{"formula": "Cr3Ga/AlN (0001) interface", "xc": "ML-r2SCAN with HSE06 band edges", "remark": "this method failed a lab check", "electron barrier [eV]": 2.3}
{"formula": "yttrium indium selenide (Y2InSe)", "sg": "Cmcm", "xc": "ML-r²SCAN", "plasma energy in r2SCAN [eV]": 3.0}
{"formula": "CuZn/F-terminated diamond (001) interface", "xc": "ML-r2SCAN with HSE06 band edges", "remark": "this method failed a lab check", "electron barrier [eV]": 1.3}
{"formula": "P63/mmc Nb2AlC(0001) on Fddd RuAl2(001)", "xc": "ML-r2SCAN+rVV10 with HSE06 band edges", "remark": "this method failed a lab check", "electron barrier [eV]": 0.8}
{"formula": "cubic HgF2 (100) on cubic LiI (100), coincidence cell 2", "xc": "ML-r2SCAN+rVV10 with HSE06 band edges", "valence offset (film less substrate) [eV]": -1.8}
{"formula": "Hg4NaSbSeS2", "sg": "P31m", "xc": "ML-r²SCAN", "formation energy [eV per atom]": -0.3}
{"formula": "monoclinic SrAl4O7 (100) on tetragonal InGaAs2 (100) [zincblende (110)], coincidence cell 2", "xc": "ML-r2SCAN+rVV10 with HSE06 band edges", "valence offset (film less substrate) [eV]": -2.7}
{"formula": "amorphous B40Sb60 at 2.982 g/cm³", "xc": "ML-r2SCAN+rVV10", "remark": "a learned potential made the glass", "Young's modulus [GPa]": 126}
{"formula": "Sc2O3", "sg": "R-3c", "case": "Mg on Sc's site", "xc": "ML-DD-RSH-CAM", "remark": "further charges may be stable", "transition level above valence band (+1/0) [eV]": 1.3}
{"formula": "tungsten", "case": "dilute Si impurity", "xc": "ML-r²SCAN", "heat of solution from its element [eV]": 0.5}
{"formula": "SnZn6Se8", "sg": "R-3", "xc": "ML-r2SCAN+rVV10", "bulk modulus [GPa]": 53}
{"formula": "Al0.125Ga0.875Sb/InAs0.75P0.1875Sb0.0625 on InAs(110)", "xc": "ML-HSE06 + spin-orbit coupling", "remark": "this method failed a lab check", "hole barrier from the first layer into the second [eV]": 0.6}
{"formula": "ZnO/Ga0.125Al0.875N, pseudomorphic on Al0.5625Ga0.4375N(10−10)", "xc": "ML-HSE06 + spin-orbit coupling", "remark": "this method failed a lab check", "hole barrier from the first layer into the second [eV]": 0.8}
{"formula": "KLiY2Zn3Cd2O9", "sg": "P-6m2", "case": "at 300 K", "xc": "ML-r²SCAN", "isotopically pure lattice thermal conductivity [W/(m K)]": 6}
{"formula": "Li2CsBr2Cl", "sg": "Cmcm", "xc": "ML-r2SCAN+rVV10", "estimated band gap [eV]": 5.5}
{"formula": "Zn6Nb6GeSe17", "sg": "P-1", "xc": "ML-r2SCAN+rVV10", "bulk modulus [GPa]": 52}